Machine-learned estimates follow: all values approximate what the named method would give, and none is a calculation or measurement. Some random noise has been added.

Property: binding energy Eb (neutral pair from neutral constituents, energy cost of separating the pair); system: interstitial Cr next to interstitial Mn in 2H-MoS2 (P63/mmc); ML-estimated hybrid DFT (HSE06) value: 2.0 eV.
This section concerns a vacancy–Co defect pair (V_Ga–Co_Ga) in InGaZnO4 (P2/m, atomically ordered alloy), whose binding energy (neutral defects, positive means attraction) in ML-estimated hybrid DFT (HSE06) is about 1.15 eV.
Property: pair binding energy for neutral pair from neutral constituents (positive if bound); system: H on Si's site next to interstitial Ag in zinc-blende SiGe (F-43m, an ordered alloy); ML-estimated hybrid DFT (HSE06) value: 2.8 eV.
Next is a film of silver (111) on nickel disilicide (111) with 1.0e15 chlorine atoms per square centimetre at the interface (remark: this method has passed no lab check, and failed one on pairs that react), where ML-estimated r2SCAN+rVV10 puts the relaxed separation work at 1.35 J/m2.
The entry for a vacancy whose nearest neighbours include two Be and one Mg in diamond-cubic Ge records the ML-estimated hybrid DFT (HSE06) overall cluster binding energy (all species neutral, positive when more stable than the fully separated parts) as 2.79 eV.
